Approximate values: calculated results with some random noise added.

Evaluating the segregation energy at the deepest site for B solute in Ag at 900 K with approximate r2SCAN meta-GGA gives -0.87 eV.
For the CaHf₀.₇₅Sn₀.₂₅O₃/Sr₀.₅Ca₀.₅Zr₀.₇₅Ti₀.₂₅O₃ interface, strained to NdScO₃ (001) (remark: this method failed a lab check: barrier for electrons), the electron barrier from the first layer into the second at the approximate dielectric-dependent hybrid+SOC level of theory is -1.5 eV.
Result for a (11-21) grain boundary in Ru with S for its roomy atom, approximate r2SCAN meta-GGA level, segregation energy per defect: -2.12 eV.
The hole barrier from the lower sheet into the upper obtained with approximate r2SCAN+rVV10 with HSE06 band edges for a bilayer with MoSSe on top of ZrSeS (remark: this method failed a lab check: barrier for holes) is about -0.63 eV.
Checked the approximate dielectric-dependent hybrid+SOC electron barrier from the first layer into the second for the BiScO₃/YLuO₃ interface, strained to KTaO₃ (001) (remark: this method failed a lab check: barrier for electrons) and got 2.67 eV.
[approximate r2SCAN with HSE06 band edges] The electron barrier for RhGa on a F-terminated diamond (110) substrate (remark: this method failed its lab check) is about 0.76 eV.
With the approximate r2SCAN meta-GGA functional, the binding energy (positive if they attract) (C_As(-1) + Te_As(+1) → C_As–Te_As(0)) for C on As's site next to Te on As's site in CuAu-I ordered InGaAs2 (P-4m2, an ordered alloy) works out to 0.62 eV.
Here the valence offset (film less substrate) for R-3m RbNdS2(0001) on P-62m CaP(10-10) (remark: 4f levels left out) is given by approximate r2SCAN+rVV10 with HSE06 band edges as 0.33 eV.
Approximate HSE06 hybrid DFT binding energy (positive if they attract) (F_O(+1) + v_Al(0) → F_O–v_Al(+1)) for F on O's site next to a vacancy of Al in rhombohedral LaAlO3 (R-3c) (remark: the host may rearrange around F_O–v_Al(+1)): 1.0 eV.
For a Be substitutional on B paired with interstitial H in h-boron nitride, approximate HSE06 hybrid DFT gives the transition level below conduction band (0/-2) as 1.07 eV.
We report the approximate HSE06+SOC electron barrier from the first layer into the second for the AlAsP (P fraction 0.6875)/AlGaAs (Al fraction 0.4375) interface, strained to GaAs (001) as 0.3 eV.
Applied to a BaCl₂ (001) [Pnma]/In₆S₇ (001) [P2₁/m] heterostructure, approximate r2SCAN+rVV10 with HSE06 band edges gives the conduction offset (film less substrate) as about 3.37 eV.
Checked the approximate r2SCAN (Ansatz, on VASP's structure, force limit: 0.01) segregation energy from the bulk for wide sample 1 of the contact of amorphous Ti₀.₅₀Si₀.₅₀ on silicon with Si replaced by Se at plane 5, site 8 (4 Si neighbours) and got -0.5 eV.
Applied to a Hf substitutional on Al paired with an Al vacancy in w-aluminum nitride (remark: v_Al can rearrange into a lower defect), approximate PBE0 gives the binding energy (positive if they attract) (Hf_Al(+1) + v_Al(0) → Hf_Al–v_Al(+1)) as about 0.53 eV.
The approximate HSE06 hybrid DFT number for the transition level below conduction band (-3/-4) of Mg on Hf's site next to Ti on Hf's site in HfO2 (Pca21) (remark: Mg_Hf–Ti_Hf(-4) may not be converged) is about 0.28 eV.
